Machine-learning estimates (not first-principles results)

[ML-HSE06+SOC] CdSe0.3125Te0.6875/Hg0.125Zn0.375Cd0.5Te interface, strained to Zn0.125Cd0.875Te (001) (remark: this method failed a lab check): conduction band step from CdSe0.3125Te0.6875 to Hg0.125Zn0.375Cd0.5Te = 0.25 eV
[an ML model of the study of a defect (r²SCAN+rVV10, against HSE06's band edges, with one trapped carrier's self-interaction removed)] CdMg2Se3 (Cc, no. 9), H in an interstitial position (H_{i}) (remark: further charges may be stable): formation energy of the defect with the Fermi level at mid-gap, under growth conditions that favour it = 1.84 eV
[ML-r²SCAN+rVV10] TiN(001) on SrMoO3(110) (cubic perovskite structure) (remark: this method failed a lab check): work of interfacial separation per unit area = 1.71 J/m^2
[ML-r²SCAN+rVV10] non-crystalline As29Te59S12 (remark: a learned potential made the glass): elastic modulus = 18.8 GPa
[an ML model of a learned potential] non-crystalline (MgO)0.5(SiO2)0.39(ZrO2)0.11: mass density = 3.06 g/cm3
[ML-GGA-PBEsol] HfMn3C4 (P63/mmc, no. 194), (0001) slab: surface energy σ = 2.71 J/m^2
[ML-r2SCAN meta-GGA] a-Fe41Co25Ta18Ga16 (remark: a learned potential made the glass; the modulus is about 15% above a fully relaxed glass's): elastic modulus = 145 GPa
[ML-GGA-PBEsol] Pa4Sr3Ge9 (P-3m1, no. 164): modulus of elasticity in shear = 40.2 GPa
[ML-r²SCAN+rVV10] Cd11SrTe3As4N6 (I-4m2, no. 119), (001) slab: surface energy σ = 0.64 J/m^2
[ML-r²SCAN+rVV10] InAgFr2Br6 (Fm-3m, no. 225): hole eff. mass = 0.71 m_e
[ML-r²SCAN+rVV10] non-crystalline (SiO2)0.763(WO3)0.161(In2O3)0.075 (remark: a learned potential made the glass): formation energy relative to the pure elements = -2.66 eV/atom
[ML-HSE06 hybrid DFT] NiWO4·H2O (C2/c, no. 15): estimated band gap = 4.90 eV
[ML-r²SCAN+rVV10] non-crystalline (TiO2)0.594(Nb2O5)0.212(SiO2)0.194 (remark: a learned potential made the glass): formation energy relative to the pure elements = -3.05 eV/atom
[ML-r2SCAN meta-GGA] Ca4Ir8As7 (P21/m): estimated band gap = 0.00 eV
[ML-r2SCAN meta-GGA] Zn2CoY2 (C2/m, no. 12): estimated band gap = 0.00 eV
[ML-HSE06 hybrid DFT] C12H13N3O2Se (P-1): estimated band gap = 3.36 eV